Estimates from a network trained on simulations for known or invented materials (not calculations).

Within ML-r2SCAN+rVV10, Sr5Pa4O15 in P-3c1 is found to have an estimated band gap of 3.3 eV. Within ML-r2SCAN+rVV10, Cs3SnTe4 in Pnma is found to have an estimated band gap of 1.0 eV. Within ML-r²SCAN, Sr3PdH3 in P42/mnm is found to have an estimated band gap of 0.0 eV. Ra2PbTiO6 in Fm-3m was studied in ML-r²SCAN, where its estimated band gap equals 1.6 eV.